This document contains no calculations or measurements, only machine-learned estimates of what each named method would give. Some random noise has been added.

If you need the binding energy (positive if they attract) (between neutral defects) for the sulfur-iron pair (S_O–Fe_i) in rutile SnO2, ML-estimated HSE06 hybrid DFT gives 0.6 eV.
ML-estimated HSE06 hybrid DFT predicts the complex binding energy (positive means attraction) for neutral defects for a Bi–Co defect pair (Bi_Hf–Co_i) in hafnium(IV) oxide (HfO2) (Pca2_1, no. 29) to be 1.8 eV.
In ML-estimated r²SCAN+rVV10, the film-substrate work of separation (including relaxation, with the impurity remaining on the surface where it is more stable) associated with Sc(0001) in contact with TiSi-terminated Ti5Si3(0001) across an interface containing 1.4e15 atoms/cm² of aluminum (remark: this method has passed no lab check, and failed one on pairs that react) is 2.6 J m⁻².
[ML-estimated r2SCAN meta-GGA] The relaxed separation energy per unit area for the Al3Sc(111)/TaSi2(0001) interface with boron impurities at 2.5e14 cm⁻² (remark: not checked against measurements) is 2.8 J m⁻².
The ML-estimated HSE06 hybrid DFT result for the binding energy of the complex for neutral pair from neutral constituents (positive means attraction) of a Pd-for-Ge substitution complexed with a C-for-Ge substitution in zinc-blende Si0.5Ge0.5 (modeled as an ordered alloy) is -0.1 eV.
Evaluating the impurity-modified work of separation for the Ag(111)/Ti-terminated Ti5Si3(10-11) stack with nitrogen at 1 monolayer coverage between the layers (remark: not checked against measurements) with ML-estimated r2SCAN meta-GGA gives 0.42 J m⁻².
Property: work of separation (relaxed separated slabs minus the joined interface, per unit area, with the impurity on its preferred side); system: the Al(111)/tetragonal zirconia-structured HfO2(001) interface after the addition of 2.4e14 chromium atoms per square centimetre (remark: this method failed a lab check: a work of adhesion's change between two substrates); ML-estimated r²SCAN+rVV10 value: 1.24 J m⁻².
The ML-estimated r2SCAN meta-GGA functional places the interfacial segregation energy (energy at the preferred interface site, taking the semiconductor interior as zero) for the carbon-on-Si substitution where Pd3P meets SiGe(001) (remark: an idealized interface) at -0.2 eV.
The ML-estimated HSE06 hybrid DFT neutral-pair binding energy for one sulfur atom in place of a host Se atom directly beside an added cobalt atom on top of the layer in ML MoSe2 is about 0.96 eV.
